Estimated by a model fitted to DFT

Formula  Symmetry  Case  Method  Remark  Result
3C-SiC  -  nearest-neighbour configuration of one Cl atom in place of a host C atom and one Cl atom in place of a host Si atom  estimated HSE06  shallow levels aren't counted  transition level above valence band (+4/+3) 0.07 eV
rutile SnO2  P42/mnm  Re_Sn-C_i pair  ML-predicted HSE06  -  binding energy (positive if they attract) (Re_Sn(+2) + C_i(+2) → Re_Sn–C_i(+4)) -1.07 eV
θ-Al2O3  -  interstitial Al atom paired with a single Mn interstitial at nearest-neighbour distance  ML-estimated HSE06  shallow levels aren't counted  0/-1 level, VBM-referenced 6.47 eV
HfO2  Pca21  P_O-Si_Hf complex  ML-HSE06  -  pair binding energy at total charge +7 2.92 eV
zinc-blende GaP  -  mobile interstitial Ge [+2]  surrogate HSE06  -  long-range migration barrier 1.43 eV
Cu2O  Pn-3m  Sc substituting for Cu and the C-on-O substitution side by side  ML-predicted HSE06  -  charge-conserving binding energy for C_O(-1) + Sc_Cu(+2) → C_O–Sc_Cu(+1) 1.62 eV
GeO2  P42/mnm  I_O–V_O pair, q = +3, rutile  ML-predicted r2SCAN  -  migration barrier 2.81 eV
wurtzite GaN  -  nearest-neighbour pair of F occupying one N site and a single Hf atom replacing Ga  ML-predicted HSE06  shallow levels aren't counted  CBM-referenced depth of ε(+3/+1) 1.31 eV